Approximate values: calculated results with some random noise added.

The entry for Cu Σ11(113) GB + O_i (site 1, 2× supercell) records the approximate r²SCAN (Ansatz, relaxing) energy of segregation per defect as about -0.6 eV.
With the approximate r²SCAN (VASP, on a learned potential's structure, cutoff ev: 450, mesh ang: 32, semicore: True) functional, the energy of segregation per defect for the Rh Σ5(310) GB with C inserted into cavity 1 works out to -0.5 eV.
Turning to a (112̄3) grain boundary in Ru with interstitial O at site 1, the approximate LDA (Quantum ESPRESSO, on a learned potential's structure) energy of segregation per defect amounts to about -2.18 eV.
Estimated energy of segregation per defect for the Mo Σ27(552) GB containing a monovacancy at the expanded site (approximate r²SCAN (Ansatz, on a learned potential's structure, mesh ang: 32)): about -0.30 eV.
The short answer is that the approximate r²SCAN (VASP, on a learned potential's structure, cutoff ev: 450, mesh ang: 32) energy of segregation per defect for the Cu Σ5(310) GB with S inserted into cavity 1 is -0.52 eV.
If approximate r²SCAN (Ansatz, on a learned potential's structure, mesh ang: 24) is used for the vacancy-containing Ir Σ9(221) GB (host atom missing from the site with large free volume), the resulting energy of segregation per defect is about -0.97 eV.
At the approximate r²SCAN (Ansatz, relaxing) level, the energy of segregation per defect for a Σ13(510) grain boundary in Cu with a vacancy at the loose site and substitutional S at the tight site is -0.4 eV.
Property: energy of segregation per defect; system: the Co Σ27(115) GB with O segregated to interstitial position 1; approximate DFT (r2SCAN) value: -1.0 eV.
The approximate DFT (r2SCAN) result for the energy of segregation per defect of a Σ9(114) grain boundary in W with P in hole 1 and C in hole 3 is -2.23 eV.
